Estimated by a model fitted to DFT

formula	method	remark	W_sep [J m-2]
P42/mnm MoO2(100) on Fm-3m La(100)	surrogate r2SCAN+rVV10	-	2.98
hexagonal ruthenium(101̄0) deposited on hexagonal LaCu₂(101̄1)	surrogate r2SCAN+rVV10	-	3.64
Fm-3m TaN(100) on Pm-3m BaZrO3(100)	surrogate r2SCAN+rVV10	this method failed a lab check: work of separation	2.04
interface between chromium(110) and dititanium nitride (110) (anti-rutile type)	surrogate r2SCAN+rVV10	this method has passed no lab check, and failed one on pairs that react	3.26
CsCl-type thorium monotelluride (110) deposited on orthorhombic V₆Si₅(011)	surrogate r2SCAN+rVV10	-	2.19
hexagonal titanium(0001) deposited on cubic hafnium nitride (100)	surrogate r2SCAN+rVV10	-	3.71
orthorhombic calcium zirconate (100) deposited on mullite-type Bi₂Al₄O₉(010)	surrogate r2SCAN+rVV10	-	0.65
rock-salt indium monotelluride (100) deposited on cubic rubidium fluoride (100)	surrogate r2SCAN+rVV10	this method failed a lab check: work of separation	0.3
interface between copper(001) and tantalum nitride (112̄0) (ε-TaN structure)	surrogate r2SCAN+rVV10	this method has passed no lab check, and failed one on pairs that react	2.12
Pm-3m Ni3Ge(100) on F-43m NiMnSb(111)	surrogate r2SCAN+rVV10	-	4.25
rutile ruthenium dioxide (100) deposited on orthorhombic Ag₃Sn(021)	surrogate r2SCAN+rVV10	-	1.34
interface between rhenium(0001) and Pd-terminated PdCoO₂(0001) (delafossite type)	surrogate r2SCAN+rVV10	this method has passed no lab check, and failed one on pairs that react	5.58
cubic scandium monosulfide (100) deposited on fcc copper(111)	surrogate r2SCAN+rVV10	-	1.62
Imm2 Cu2GeTe3(010) on Pm-3m LaPd3(100)	surrogate r2SCAN+rVV10	-	1.93
P6422 TaSi2(0001) on P63/mmc Zr(0001)	surrogate r2SCAN+rVV10	-	4.33
trigonal IrGe₄(0001) deposited on hexagonal zirconium(101̄0)	surrogate r2SCAN+rVV10	-	4